Machine-learning estimates for possibly hypothetical materials:

* NiF2 (space group Fm-3m), S on F's site: ML-r²SCAN with HSE06 band edges (remark: further charges may be stable) (1+/0) thermodynamic transition level below the conduction band edge 4.3 eV